Zr in Au at 600 K; ML-DFT (r2SCAN); ΔG_seg (bulk → GB) -0.2 eV
beryllium in tantalum at 600 K; ML-DFT (r2SCAN); ΔG_seg (bulk → GB) -1.8 eV
lithium in rhodium at 700 K; ML-DFT (r2SCAN); ΔG_seg (bulk → GB) -0.3 eV
niobium in platinum at 900 K; ML-DFT (r2SCAN); ΔG_seg (bulk → GB) 0.0 eV
chlorine in gold at 600 K; ML-DFT (r2SCAN); ΔG_seg (bulk → GB) -0.5 eV
iodine in aluminum at 400 K; ML-DFT (r2SCAN); ΔG_seg (bulk → GB) -1.8 eV
nickel in ruthenium at 600 K; ML-DFT (r2SCAN); ΔG_seg (bulk → GB) -0.4 eV
manganese in platinum at 650 K; ML-DFT (r2SCAN); ΔG_seg (bulk → GB) 0.1 eV
chlorine in tantalum at 600 K; ML-DFT (r2SCAN); ΔG_seg (bulk → GB) -1.9 eV
yttrium in ruthenium at 900 K; ML-DFT (r2SCAN); ΔG_seg (bulk → GB) -1.1 eV
bismuth in copper at 850 K; ML-DFT (r2SCAN); ΔG_seg (bulk → GB) -1.0 eV
Cd in Al at 450 K; ML-DFT (r2SCAN); ΔG_seg (bulk → GB) -0.4 eV
vanadium in nickel at 400 K; ML-DFT (r2SCAN); ΔG_seg (bulk → GB) -0.2 eV
zirconium in gold at 900 K; ML-DFT (r2SCAN); ΔG_seg (bulk → GB) -0.2 eV
K in Rh at 800 K; ML-DFT (r2SCAN); ΔG_seg (bulk → GB) -1.7 eV
Mn in Pt at 400 K; ML-DFT (r2SCAN); ΔG_seg (bulk → GB) 0.1 eV
technetium in silver at 450 K; ML-DFT (r2SCAN); ΔG_seg (bulk → GB) 0.0 eV
Cl in Pd at 600 K; ML-DFT (r2SCAN); ΔG_seg (bulk → GB) -0.9 eV
Tc in Cu at 700 K; ML-DFT (r2SCAN); ΔG_seg (bulk → GB) -0.3 eV
hydrogen in silver at 800 K; ML-DFT (r2SCAN); ΔG_seg (bulk → GB) 0.0 eV
bromine in tantalum at 750 K; ML-DFT (r2SCAN); ΔG_seg (bulk → GB) -1.5 eV
Ge in Cu at 550 K; ML-DFT (r2SCAN); ΔG_seg (bulk → GB) -0.4 eV
barium in titanium at 550 K; ML-DFT (r2SCAN); ΔG_seg (bulk → GB) -0.6 eV
indium in iridium at 600 K; ML-DFT (r2SCAN); ΔG_seg (bulk → GB) -0.8 eV